- monoclinic ZrSnF6 (space group P2/c): ML-r2SCAN and r2SCAN+rVV10 electronic permittivity 3.09
- cubic Hf4Pd2N(111) (space group Fd-3m): ML-r2SCAN meta-GGA adsorption energy of CO by r2SCAN -3.51 eV
- orthorhombic Ag2(NO3)I (space group P212121): ML-r2SCAN meta-GGA mean linear thermal expansion at 300 K 23.0 ppm/K
- amorphous Al0.4Zr0.32Ga0.28O1.54N0.08: ML-r2SCAN meta-GGA (remark: a learned potential made the glass) static dielectric constant 14.1
- tetragonal MoSi2(110)/orthorhombic CuSbS2(001) contact: ML-r2SCAN+rVV10 with HSE06 band edges (remark: this method failed a lab check) electron barrier 0.66 eV
- Ga7BN8 (space group Cm), Ga migration by the vacancy mechanism, charge: 3, path: the easiest: ML-r2SCAN on a learned potential's paths migration barrier 1.79 eV
- orthorhombic Cs4TaNbAg2S8 (space group Fddd): ML-r2SCANh electronic permittivity 3.66
- tetragonal ScBiBPtSe2 (space group P-42m): ML-r2SCAN+rVV10 energy of formation -0.75 eV/atom
- AuSn deposited on BP(110): ML-r2SCAN meta-GGA interface energy 1.58 J/m²
- amorphous Hf0.85Zr0.15O0.98N0.68: ML-r2SCAN+rVV10 (remark: a learned potential made the glass) density 9.38 g/cm³
- orthorhombic Sc2Te2S (space group Ibca): ML-r2SCAN+rVV10 (remark: without LO-TO splitting) top optical phonon 318 cm-1
- perovskite CdSnO3, 300 K: ML-r2SCAN meta-GGA isotopically pure lattice thermal conductivity 4.0 W/(m K)